# ML estimates

We ran ML-r2SCAN meta-GGA on amorphous Hf59La22Sr15Nb4 oxide (remark: a learned potential made the glass) and found that its static dielectric constant is 19.3.

We ran ML-HSE06 hybrid DFT on Cu₂V₂O₇(310) surface in C2/m, #12 (from the bulk band edges) and found that its ionization energy is 8.50 eV.

We ran ML-r2SCAN meta-GGA on Y9Zn9Ni4Rh2 in R3m and found that its predicted band gap is 0.00 eV.

When the Hg₀.₂₅Cd₀.₆₈₇₅Mg₀.₀₆₂₅Te–cadmium telluride heterointerface, (110) orientation, at the in-plane lattice constant of InP is calculated with ML-HSE06 + SOC (remark: this method failed a lab check), the conduction band discontinuity ΔEc (positive if higher in CdTe) is 0.22 eV.

When RbKIn₂Cl₄ in P2/m, #10 is calculated with ML-r²SCAN+rVV10, the effective mass of electrons is 0.54 mₑ.

We ran ML-r²SCAN+U on NiSc₂O₄ in Fd3̄m, #227 and found that its effective mass of a hole (m*h) is 2.51 mₑ.

When TiEu₃In₂ in P4/mmm, #123 is calculated with ML-r2SCAN meta-GGA, the shear modulus μ is 23.6 GPa.

When the Td-MoTe₂–monolayer antimony telluride interface is calculated with ML-r²SCAN+rVV10 with HSE06 band edges (remark: this method failed a lab check), the n-type barrier height is 0.32 eV.

When a Mg-for-Au substitution in YAuTeS in P2₁/c, #14 is calculated with ML-r²SCAN with HSE06 band edges (remark: further charges may be stable), the (+/0) defect level above the top of the valence band is 1.04 eV.

When a-Al₆₁C₃₉ (mass density 2.449 g cm⁻³) is calculated with ML-r2SCAN meta-GGA (remark: a learned potential made the glass), the static dielectric constant is 14.6.

When Rb₃Al₂O₈ in R3m, #160 is calculated with ML-HSE06 hybrid DFT, the enthalpy of formation is -1.64 eV atom⁻¹.

We ran ML-HSE06 hybrid DFT on Na₂ICl in R3̄m, #166 and found that its predicted band gap is 4.64 eV.

When AuRhSe2 in R-3m is calculated with ML-r²SCAN+rVV10 (remark: without LO-TO splitting), the top zone-centre optical mode is 295 cm⁻¹.

When CsLi₃Ga₄Te₈ in Cm, #8 is calculated with ML-r2SCAN meta-GGA, the shear modulus μ is 12.3 GPa.

We ran ML-r2SCAN meta-GGA on a neutral Pd vacancy in ZrPd₅ in P6/mmm, #191 (palladium-rich environment) and found that its defect formation enthalpy ΔHf is 1.08 eV.

We ran ML-r2SCAN meta-GGA on AlScO4 in Pmmn and found that its ε∞ (r2SCAN) is 3.80.